Output of a DFT surrogate for real and hypothetical materials

Formula	Method	E_c − E_F at the interface [eV]
Cu(111) on LiTaO3(10−10) (lithium niobate structure)	ML-r2SCAN+rVV10 with HSE06 band edges	1.46
Nb(110) on a CeO₂(111) substrate	ML-r2SCAN+rVV10 with HSE06 band edges	0.67
Ta(110) on Y2Si2O7(110) (thortveitite structure)	ML-r2SCAN+rVV10 with HSE06 band edges	1.84
Co(0001) on a 4H-structured SiC(112̄0) substrate	ML-r2SCAN+rVV10 with HSE06 band edges	1.49
Sr(111) on a KTaO₃(110) substrate	ML-r2SCAN+rVV10 with HSE06 band edges	-0.56
Pt(111) on a PbO(001) substrate	ML-r2SCAN+rVV10 with HSE06 band edges	0.94
Ir(001) on a Sr-terminated SrHfO₃(101) substrate	ML-r2SCAN+rVV10 with HSE06 band edges	2.65
V(110) on an AlF₃(112̄0) substrate	ML-r2SCAN+rVV10 with HSE06 band edges	3.35
CuZn(110) on a SnO₂(110) substrate	ML-r2SCAN+rVV10 with HSE06 band edges	-0.21
NiAl(110) on a corundum-structured Al₂O₃(0001) substrate	ML-r2SCAN+rVV10 with HSE06 band edges	4.75
La(001) on a Hf-terminated SrHfO₃(010) substrate	ML-r2SCAN+rVV10 with HSE06 band edges	0.90
Fe(110) on a Sr-terminated SrZrO₃(101) substrate	ML-r2SCAN+rVV10 with HSE06 band edges	1.34
TiAl(101) on a SnO2-terminated BaSnO₃(001) substrate	ML-r2SCAN+rVV10 with HSE06 band edges	-0.68
Os(0001) on an Al-terminated LiAlO₂(101) substrate	ML-r2SCAN+rVV10 with HSE06 band edges	3.43
Cu3Au(111) on Y2O3(110) (bixbyite structure)	ML-r2SCAN+rVV10 with HSE06 band edges	2.62
Cu₃Au(111) on a PbO(001) substrate	ML-r2SCAN+rVV10 with HSE06 band edges	0.78
Sn(100) on a Li₃PO₄(010) substrate	ML-r2SCAN+rVV10 with HSE06 band edges	4.56
Zn(0001) on an α-cristobalite-structured SiO₂(001) substrate	ML-r2SCAN+rVV10 with HSE06 band edges	3.22
Re(0001) on La2SiO5(−101) (X1 oxyorthosilicate structure)	ML-r2SCAN+rVV10 with HSE06 band edges	2.61
In(101) on a SrMoO₄(001) substrate	ML-r2SCAN+rVV10 with HSE06 band edges	0.75
Co(0001) on BeAl2O4(100) (olivine structure)	ML-r2SCAN+rVV10 with HSE06 band edges	5.12
Mg(0001) on La2O3(0001) (A-type sesquioxide structure)	ML-r2SCAN+rVV10 with HSE06 band edges	1.24
W(110) on a BiOCl(001) substrate	ML-r2SCAN+rVV10 with HSE06 band edges	-0.11
Al(001) on a MgTiO₃(101̄4) substrate	ML-r2SCAN+rVV10 with HSE06 band edges	0.73